Predictions of a model fitted to DFT for possibly hypothetical materials:

We ran ML-r2SCAN+rVV10 with HSE06 band edges on Co (10-10)/single-layer ZrSe2 (remark: this method failed a lab check) and found that its electron barrier is 0.3 eV. We ran ML-r2SCAN+rVV10 with HSE06 band edges on PtTe2/single-layer Bi2Te3 (remark: this method failed a lab check) and found that its electron barrier is -0.6 eV. We ran ML-r2SCAN+rVV10 with HSE06 band edges on Cd (0001)/single-layer InSe (remark: this method failed a lab check) and found that its electron barrier is 0.1 eV. We ran ML-r2SCAN+rVV10 with HSE06 band edges on Ga (010)/single-layer Sb2Te3 (remark: this method failed a lab check) and found that its electron barrier is -0.2 eV.